ML-DFT (PBEsol) predicts that tetragonal GaCr₄ (I4/m, No. 87) has a room-temperature resistivity of 52 μΩ cm.
ML-r2SCAN+rVV10 gives P6/mmm ScB2(11-20) on Fd-3m Ge(111) (remark: this method failed a lab check) a separation work of 2.5 J m-2.